# Surrogate-model predictions (not first-principles results)

[ML-r2SCAN+rVV10 shifted to the HSE06 gap] TlGa₄I₅ in No. 71: birefringence value (Δn) at λ = 589 nm = 0.029
[ML-r2SCAN shifted to the HSE06 gap] Sr₂BiInS₅ in No. 146: birefringence value (Δn) at λ = 589 nm = 0.100